Estimates, from a fitted model

# ML-estimated electronic dielectric constant
Ba1.5Sr0.5Mg2In12O22: 3.92
NbLiNa<sub>2</sub>S<sub>4</sub> (Fddd, orthorhombic): 4.31
Al<sub>0.12</sub>Ga<sub>0.38</sub>In<sub>0.5</sub>N<sub>0.95</sub>C<sub>0.05</sub>: 5.6
BBeNaSe3: 4.74
AlNaI<sub>3</sub>Cl<sub>7</sub>: 3.41
ScBr<sub>3</sub>: 3.78
Si<sub>0.93</sub>Al<sub>0.07</sub>: 12.9
Zn3Li4S2O11: 2.68
BiB<sub>3</sub>Se<sub>6</sub>: 7.4
AsP<sub>3</sub>Sb<sub>4</sub>: 26.3
LaMnAs<sub>0.9</sub>P<sub>0.1</sub>O: 8.0
Ba2NbAlN4: 5.7
Eu<sub>3</sub>F<sub>33</sub>Fe<sub>2</sub>Ta<sub>4</sub>: 2.21
Ta<sub>5</sub>O<sub>6</sub> (P3<sub>2</sub>21, trigonal): 16.3
Al0.64In0.1235Ga0.0065Rh0.23N: 6.7
Sb<sub>3</sub>N<sub>5</sub>: 8.2
Dy<sub>1.79</sub>La<sub>0.21</sub>Zr<sub>2</sub>O<sub>7</sub>: 4.23
AlP<sub>0.94</sub>As<sub>0.06</sub>O<sub>4</sub>: 2.31
InHoO<sub>3</sub>: 3.76
K<sub>1.4</sub>Rb<sub>0.6</sub>SiS<sub>3</sub>: 3.43
Zn0.3Co0.7S: 8.3
ordered Mg<sub>0.5</sub>Cd<sub>0.5</sub>SnSb<sub>2</sub>: 14.5
ZnSe<sub>0.18</sub>S<sub>0.82</sub>: 5.3
Al<sub>0.6144</sub>B<sub>0.0256</sub>In<sub>0.13</sub>Ga<sub>0.23</sub>N: 4.58
Hf<sub>0.3</sub>Y<sub>0.7</sub>O<sub>1.9</sub>: 3.97
GaCa<sub>2</sub>ClN<sub>2</sub> (R-3m, rhombohedral): 4.30
Tc<sub>6</sub>GaNaO<sub>23</sub>: 3.84
Sn<sub>3</sub>As<sub>4</sub>: 21.6
ScZrCl3 (Pnma): 5.9
Zr2Pd3F14: 2.49
Ce2Ti2O7: 5.1
ordered YBr<sub>1.5</sub>Cl<sub>1.5</sub>: 3.20